Calculated results with some random noise added

With approximate HSE06, we obtain for substitutional Nb on the Hf site paired with the Ba_Hf substitutional defect at nearest-neighbour distance in monoclinic HfO2 (remark: the host may rearrange around Ba_Hf–Nb_Hf(+1); the host may rearrange around Ba_Hf(0)) a binding energy for Ba_Hf(0) + Nb_Hf(+1) → Ba_Hf–Nb_Hf(+1) of 0.4 eV.